Surrogate-model predictions

We ran ML-predicted r²SCAN+rVV10 on Pm-3m SrMg(100) on P63/mmc MnTe(10-10) (remark: this method failed a lab check: work of separation) and found that its ideal work of separation is 1.4 J m-2. When tetragonal ZrAl3 (001) grown on orthorhombic ZrPtGe (100) is calculated with ML-predicted r²SCAN+rVV10, the ideal work of separation is 3.64 J m-2. When tetragonal SrAu2O4 (112) grown on cubic ScAuSn (110) is calculated with ML-predicted r²SCAN+rVV10, the ideal work of separation is 3.44 J m-2. We ran ML-predicted r²SCAN+rVV10 on Pm-3m YMg(110) on Cmcm TaB(111) and found that its ideal work of separation is 3.12 J m-2. We ran ML-predicted r²SCAN+rVV10 on cubic SrHg (110) grown on fcc Ag (100) and found that its ideal work of separation is 1.7 J m-2. We ran ML-predicted r²SCAN+rVV10 on P63/mmc AlTi4N3(0001) on Pm-3m NdB6(111) and found that its ideal work of separation is 3.96 J m-2. When L10 NbIr (101) grown on cubic YSe (100) is calculated with ML-predicted r²SCAN+rVV10, the ideal work of separation is 2.03 J m-2. When defect chalcopyrite ZnAl2Te4 (100) grown on spinel ZnCr2O4 (100) is calculated with ML-predicted r²SCAN+rVV10, the ideal work of separation is 1.72 J m-2. When CsCl-type NdZn (110) grown on cubic TbNiSb (110) is calculated with ML-predicted r²SCAN+rVV10 (remark: this method failed a lab check: work of separation), the ideal work of separation is 2.23 J m-2. We ran ML-predicted r²SCAN+rVV10 on tetragonal Mo5Ge3 (100) grown on hexagonal MoC (11-20) and found that its ideal work of separation is 2.83 J m-2. We ran ML-predicted r²SCAN+rVV10 on cubic Mo3Ge (100) grown on cubic TaIr3 (100) and found that its ideal work of separation is 4.77 J m-2. When a Ti (0001) coating on TiSi (210) (FeB type) is calculated with ML-predicted r²SCAN+rVV10 (remark: this method has passed no lab check, and failed one on pairs that react), the ideal work of separation is 3.84 J m-2.